Surrogate-model predictions

When a single B atom replacing Ga as a nearest neighbour of the Hf_Ga substitutional defect in zinc-blende GaAs in F-43m is calculated with surrogate HSE06, the E_B (neutral) is 0.03 eV.
When F on C's site next to S on C's site in 4H-SiC is calculated with surrogate HSE06, the energy lowering upon pairing, F_C(+1) + S_C(0) → F_C–S_C(+1) is 1.61 eV.
We ran surrogate r2SCAN on Te_O–V_O pair carrying total charge +2 in TiO2 (anatase) and found that its hopping barrier for long-range diffusion is 2.42 eV.
When Na occupying one La site adjacent to the Cl-on-O substitution in hexagonal La2O3 is calculated with ML-HSE06, the binding energy (positive if they attract) (Cl_O(+3) + Na_La(0) → Cl_O–Na_La(+3)) is 1.31 eV.
We ran ML-HSE06 on a defect pair of substitutional N on the O site and vanadium at an interstitial site in cubic diindium trioxide and found that its binding energy E_b (positive means attraction) for N(O)^- + vanadium(i)^3+ → (N(O)-vanadium(i))^2+ is 2.02 eV.
When C_N with a neighbouring V_N in charge state 0 in Si3N4 in P63/m (β-phase) is calculated with estimated r2SCAN, the long-range migration barrier is 5.07 eV.
We ran estimated HSE06 on the first-neighbour pair formed by the Be_i defect and the F interstitial in diamond-cubic Ge in Fd-3m (remark: shallow levels aren't counted) and found that its ε(+1/-1) referenced to the valence band edge is 0.69 eV.
We ran ML-HSE06 on the Mn_Al-V_N complex in wurtzite AlN in P63mc and found that its binding energy (positive if they attract) (Fermi level at the conduction band's bottom) is 0.86 eV.
When Si at a site normally held by O paired with Li at an interstitial site at nearest-neighbour distance in m-HfO2 is calculated with ML-predicted HSE06 (remark: shallow levels aren't counted), the transition level below conduction band (0/-1) is 2.52 eV.
We ran ML-HSE06 on S on C's site next to Y on C's site in diamond and found that its energy gain upon S_C(+2) + Y_C(+1) → S_C–Y_C(+3) is 0.53 eV.
When Si replacing a Ga atom next to Zr replacing a Ga atom in 3C-GaP is calculated with estimated HSE06, the charge-neutral pair binding energy is 0.57 eV.
When Nb migration by the vacancy mechanism in CaF2 in Fm-3m (fluorite-type, on Ca's site, paired with a vacancy of Ca, charge +1) is calculated with ML-predicted r2SCAN, the migration barrier is 3.14 eV.
We ran ML-HSE06 on the La_Mg-Na_i pair in periclase (MgO) (remark: shallow levels aren't counted) and found that its +2/0 thermodynamic level (from VBM) is 6.3 eV.
When an interstitial Ga atom and C substituting for Ga on neighbouring sites in wurtzite GaN in P63mc is calculated with surrogate HSE06, the binding energy (positive if they attract) (C_Ga(+1) + Ga_i(+1) + e⁻ → C_Ga–Ga_i(+1)) is 3.98 eV.
We ran ML-HSE06 on substitutional Al on the As site and Ga substituting for Al side by side in zinc-blende AlAs and found that its binding energy (positive if they attract) (between neutral defects) is 0.49 eV.
We ran ML-predicted HSE06 on a complex of a vacancy on the O sublattice and Sb occupying one Ga site at nearest-neighbour separation in β-Ga2O3 (remark: shallow levels aren't counted) and found that its +4/+2 level, VBM-referenced is 1.5 eV.
We ran ML-estimated HSE06 on a complex of a vacancy on the O site and interstitial Cu in ceria (CeO2) in Fm-3m and found that its binding energy (positive if they attract) (v_O(+2) + Cu_i(+2) → v_O–Cu_i(+4)) is -0.17 eV.
We ran ML-estimated HSE06 on Ca on Ti's site next to P on O's site in tetragonal SrTiO3 (remark: shallow levels aren't counted) and found that its +3/+1 charge-state transition energy above the VBM is 1.93 eV.
We ran ML-predicted r2SCAN on the interstitial Ge atom in the -2 charge state in GaSb (zinc-blende) and found that its migration barrier is 0.89 eV.
We ran ML-HSE06 on Sc replacing an Al atom next to interstitial F in theta-Al2O3 in C2/m and found that its binding energy of the pair in charge state 0 is 0.49 eV.
We ran ML-estimated HSE06 on a single Sc atom replacing Hf next to the P-on-O substitution in Hf0.5Zr0.5O2 in hafnia's polar orthorhombic form, with Hf and Zr in alternate (001) planes and found that its energy gain upon P_O(+3) + Sc_Hf(-1) → P_O–Sc_Hf(+2) is 1.11 eV.
When a complex of a Na_Zr substitution and Sr substituting for Zr in monoclinic ZrO2 is calculated with ML-predicted HSE06, the binding energy in the neutral charge state is 1.85 eV.
When one Li atom in place of a host Si atom with Hf occupying one Si site as its nearest neighbour in orthorhombic Si2N2O is calculated with ML-predicted HSE06, the binding energy in the neutral charge state is 0.89 eV.
We ran surrogate HSE06 on I on the Te site paired with a Cr interstitial in zinc-blende CdTe in F-43m and found that its binding energy in the neutral charge state is 0.23 eV.